Estimates, from a fitted model

Columns: ML-estimated shear modulus [gigapascals]; ML-estimated Debye temperature [kelvin]; ML-estimated formation enthalpy [eV/at.]; ML-estimated volume per atom [Å³]
Co2.41Ga0.18Al0.18O4 (No. 227) is 80, 580, -1.47, 9.1
Ca3S is 15, 294, -1.19, 32
GdPd2 is 43, 233, -0.86, 18.4
Cd0.38Hg1.62Si0.44Sn0.55Bi0.01 is 13, 119, 0.06, 24
phosphorus pentachloride is 4.4, 160, -0.75, 28